Machine-learning estimates, not calculations

When Fm-3m Cs2ZrCl6(110) on F-43m BN(100) is calculated with ML-r2SCAN+rVV10, the W_sep is 0.3 J/m².

We ran ML-r2SCAN+rVV10 on Pt5Se4(001) on cubic GaN(100) (remark: this method failed a lab check: work of separation) and found that its W_sep is 1.96 J/m².

When Cmcm YGe3(010) on R32 Ni3S2(10-11) is calculated with ML-r2SCAN+rVV10, the W_sep is 2.51 J/m².

We ran ML-r2SCAN+rVV10 on Al(100) on Co2MnSi(111) and found that its W_sep is 4.3 J/m².